Q: What does ML-r2SCAN meta-GGA give for Sc3Si5/CdSe(0001)?
A: The γ_int is -0.77 J/m^2.